* ThSn6Ru4Te6 (R-3, rhombohedral), temperature: 300: ML-r²SCAN+rVV10 Tr(κL)/3 of the isotopically pure material at room temperature (BTE, r2SCAN functional) 1.9 W/(m·K)